compound  space group  case  functional  adsorption energy of N by RPBE [eV]
Ti6AlBi  Amm2  (115) slab  ML-RPBE  -3.05